Rough figures, taken from calculations and perturbed at random.

For Er₅Si₃ deposited on H-terminated diamond(110) (remark: this method failed its lab check; 4f levels left out), approximate r2SCAN with HSE06 band edges gives the Schottky barrier height for electrons as about 4.16 eV.
If you need the lowest obtained energy ΔE_min at 4.94 Å defect spacing and charge -1, measured from the closest-pair configuration for the nitrogen-hafnium pair (N_O–Hf_Zr) in monoclinic ZrO₂ (P2₁/c), approximate r2SCAN gives 0.16 eV.
We consider Zn substituting for Al, Ga or In at the In₀.₅Al₀.₅As/In₀.₅Ga₀.₅As(001) interface (1.44×10¹⁴ cm⁻²), for which the approximate HSE06 segregation energy E_seg from the In₀.₅Ga₀.₅As interior is 0.05 eV.
Approximate r2SCAN with HSE06 band edges predicts the Schottky barrier height for holes for ErSb on GaN(0001) (remark: this method failed its lab check; 4f levels left out) to be 2.56 eV.
Turning to Mg on Al's site next to interstitial H in theta-Al2O3 (C2/m), the approximate HSE06 complex binding energy (neutral pair from neutral constituents, > 0 is attractive) amounts to about 5.7 eV.
If you need the maximum saddle-point energy of jumps in which the solute moves for vacancy-assisted diffusion of substitutional molybdenum on tantalum sites in N1 Ta1 (P6̄m2, WC-type), approximate r2SCAN gives 3.6 eV.
For reference, the approximate HSE06 interstitial site energy at the interface, referenced to the main interface site for H_i at the Si₀.₅Ge₀.₅/Si(001) heterointerface (1.69×10¹⁴ cm⁻²) (remark: the alloy is an ordered stand-in) is about 0.03 eV.
